compound & symmetry & case & theory & IP [eV] \\
\hline
hexagonal BaAl2O4 (barium aluminate) & P6_3, #173 & (11-20) surface, from the bulk band edges & ML-HSE06 & 7.11 \\
(100)-oriented monoclinic Ba7Ge4Te5 surface & Pm, #6 & from the bulk band edges & ML-HSE06 & 4.04 \\
(010)-oriented orthorhombic PdSbCl5 surface & Pbcm, #57 & from the bulk band edges & ML-r²SCAN & 6.82 \\
(10-10)-oriented rhombohedral HgCdO2 surface & R-3m, #166 & from the bulk band edges & ML-HSE06 & 6.34 \\
(001)-oriented monoclinic K2SiCl6 surface & C2/m, #12 & from the bulk band edges & ML-r2SCAN+rVV10 & 6.76 \\
(10-1)-oriented monoclinic Cs2RbFe(PO)6 surface & P2_1/c, #14 & from the bulk band edges & ML-HSE06 & 4.54 \\
(001)-oriented tetragonal RbCd2InO4 surface & I-42m, #121 & from the bulk band edges & ML-r²SCAN & 3.53 \\
(11-20)-oriented rhombohedral V7O12 surface & R3c, #161 & from the bulk band edges & ML-r2SCAN+U & 5.12 \\
(10-12)-oriented trigonal Ca6Bi2S9 surface & P-3m1, #164 & from the bulk band edges & ML-HSE06 & 5.00 \\
orthorhombic Ni2TiO4 (nickel orthotitanate) & Pnma, #62 & (100) surface, from the bulk band edges & ML-r2SCAN+U & 5.63 \\
(201)-oriented orthorhombic Li5MgMnN4 surface & Pmmn, #59 & from the bulk band edges & ML-HSE06 & 3.71 \\
Ca4Bi2Te & I-42d & (110) surface, from the bulk band edges & ML-HSE06 & 3.80 \\
(0001)-oriented rhombohedral Sn3GeBr8 surface & R-3m, #166 & from the bulk band edges & ML-r2SCAN+rVV10 & 6.23 \\
(10-2)-oriented monoclinic SrCaGeS4 surface & P2_1/m, #11 & from the bulk band edges & ML-r2SCAN+rVV10 & 4.83 \\
(112)-oriented orthorhombic Sr3Cu2O5 surface & Immm, #71 & from the bulk band edges & ML-r²SCAN & 4.35 \\
(010)-oriented orthorhombic NaAl5Ti2Se12 surface & Pbam, #55 & from the bulk band edges & ML-r²SCAN & 5.51 \\
(221)-oriented monoclinic Na2ZnNiO4 surface & C2/c, #15 & from the bulk band edges & ML-HSE06 & 5.81 \\
Ca2Sn3O8 & R-3m & (0001) surface, from the bulk band edges & ML-HSE06 & 5.30 \\
(12-2)-oriented triclinic C10H10N2O surface & P-1, #2 & from the bulk band edges & ML-r²SCAN & 5.47 \\
C18H16FNO2 & P21 & (100) surface, from the bulk band edges & ML-r2SCAN+rVV10 & 5.38 \\
(102)-oriented tetragonal AgMg2InS4 surface & I-42m, #121 & from the bulk band edges & ML-HSE06 & 6.77 \\
(20-1)-oriented monoclinic K2CdThS4 surface & P2/m, #10 & from the bulk band edges & ML-r2SCAN+rVV10 & 4.90 \\
(0001)-oriented trigonal YCdAsSe surface & P-3, #147 & from the bulk band edges & ML-r2SCAN+rVV10 & 5.59 \\
(101)-oriented orthorhombic NaInSb3As surface & Pnma, #62 & from the bulk band edges & ML-HSE06 & 4.27 \\
(001)-oriented monazite lanthanum phosphate surface & - & from the bulk band edges & ML-r²SCAN & 7.69 \\
(111)-oriented orthorhombic LaGaOS2 surface & Pbcm, #57 & from the bulk band edges & ML-HSE06 & 6.20 \\
Ca2TiPbN4 & P2/m & (111) surface, from the bulk band edges & ML-r²SCAN & 3.64 \\
As2O5 & C2/m & (311) surface, from the bulk band edges & ML-HSE06 & 10.23 \\
(0001)-oriented rhombohedral Bi2TeS2 surface & R-3m, #166 & from the bulk band edges & ML-HSE06 & 6.31 \\
(001)-oriented monoclinic RhSi3P3 surface & P2_1, #4 & from the bulk band edges & ML-r²SCAN & 5.67 \\
(010)-oriented monoclinic NaCeAgS3 surface & Cm, #8 & from the bulk band edges & ML-HSE06 & 5.48 \\
Ca4PdO6 & R-3c & (0001) surface, from the bulk band edges & ML-r²SCAN & 4.70 \\